According to ML-r²SCAN, EuAl4 (I4/mmm) (remark: without LO-TO splitting) has a highest-frequency Γ mode without LO–TO splitting of 386 cm^-1.